Predictions of a model fitted to DFT:

BrI<sub>3</sub>Mo [C2/m, no. 12]
functional: ML-r²SCAN+D4
highest magnetic moment on any atom: 1.82 μB

F<sub>3</sub>NiRb [I-42m, no. 121]
functional: ML-r²SCAN+U
highest magnetic moment on any atom: 1.74 μB